Estimates, from a fitted model

Columns: ML-estimated band gap [eV]; ML-estimated linear thermal expansion coefficient [10⁻⁶/K]; ML-estimated melting point [kelvin]; ML-estimated high-frequency dielectric constant
tetragonal Cu₀.₇Ag₁.₃ZnSnS₄ (I-4, tetragonal): 1.59 7.8 1200 6.8
Cs₂SiAu₂Se₄: 2.53 28 960 5.2
CsTaSe₂O₇: 4.50 19 1200 3.5
Ti₀.₄₉ZnCu₂Si₀.₅₁S₄: 1.91 9 1300 6.7
BaSiAg₂W₂S₈: 1.77 12 1300 7.2
YSbOF₄: 4.93 15 1000 2.8
Na2ReH9: 5.43 35 580 3.0
KSrSeF: 4.13 24 1400 3.3
Lu0.25Tm0.75YO4: 4.89 10 2200 3.8
ZnIn₁.₉₅Ga₀.₀₅S₄: 2.76 11 1300 6.0
orthorhombic Gd₀.₉₈Eu₀.₀₁Tb₀.₀₁Al₀.₄₂Cr₀.₅₈O₃ (Pnma, orthorhombic): 3.74 8 2500 4.4
Ga₀.₇₆In₁.₂₄Se₃: 2.08 10 1100 6.5
EuErCuO₃: 2.04 9 1800 5.2
Zr₂.₇₅Hf₀.₂₅Ni₃Sb₄: 0.22 12 1800 29
Li₂Gd₂Cr₂SO₁₀: 3.22 12 1700 3.8
monoclinic Er₂SiTeO₄ (P2₁/c, monoclinic): 2.76 10 1900 4.9